Approximate values from a learned model for possibly hypothetical materials (not first-principles results):

When the (103) surface of SrVCu (space group Imma) is calculated with ML-r2SCAN, the work function φ is 2.7 eV.

When non-crystalline Ta2O5/Y2O3-doped SiO2 (17.5 mol% Ta2O5 and 3 mol% Y2O3) is calculated with ML-r2SCAN (remark: a learned potential made the glass), the formation energy per atom is -3.0 eV per atom.

We ran ML-r2SCAN+rVV10 with HSE06 band edges on P63/mmc Os(10-10) on Cmc21 Ag2GeS3(110) (remark: this method failed a lab check) and found that its barrier height Φ_Bn is 0.5 eV.

We ran ML-r2SCAN on orthorhombic Mo3 N2 (space group Fddd) and found that its ρ(300 K) is 44 μΩ cm.

We ran ML-r2SCANh on ZnBe2Te3 (space group Cc) (remark: without LO-TO splitting) and found that its highest optical phonon frequency at Γ is 482 cm⁻¹.

We ran ML-r2SCAN+rVV10 on monoclinic Ce1 Li3 P6 Ti2 (space group C2/m) and found that its bulk modulus B_0 is 71 GPa.

We ran ML-r2SCAN on a neutral As vacancy in Cu11As6O26 (space group P-1) (As-rich) and found that its E_form is 7.3 eV.

When double-layer MnBrSe4 is calculated with ML-r2SCAN+rVV10 (remark: this method failed a lab check), the W_sep is 0.30 J/m².

We ran ML-r2SCAN+D4 on cubic Al5 Cu1 Se8 (space group F-43m) and found that its bulk modulus B_0 is 79 GPa.

We ran ML-r2SCAN+rVV10 with HSE06 band edges on Ir(111)/1L-ZrSe2 (remark: this method failed a lab check) and found that its barrier height Φ_Bn is 0.5 eV.

When a Ti2Cu3 contact on 4H-SiC(0001) is calculated with ML-r2SCAN with HSE06 band edges (remark: this method failed a lab check), the barrier height Φ_Bn is 1.2 eV.

We ran ML-r2SCAN on the (011) surface of monoclinic Cl1 P2 Zn1 (space group P2_1/c) and found that its IP is 5.8 eV.

When cubic Ba1 O4 Sr3 (space group Pm-3m) is calculated with ML-r2SCAN (remark: without LO-TO splitting), the highest optical phonon frequency at Γ is 289 cm⁻¹.

When Pd6Ag2BP (space group R-3) is calculated with ML-r2SCAN, the predicted VBM–CBM gap is 0.0 eV.

When an InBi contact on Si(001) is calculated with ML-r2SCAN with HSE06 band edges (remark: this method failed a lab check), the barrier height Φ_Bn is 0.6 eV.

We ran ML-r2SCAN+rVV10 on a CoAl(110)/β-NaFeO2-type LiGaO2(010) stack (remark: this method failed a lab check) and found that its ideal work of separation is 1.5 J/m².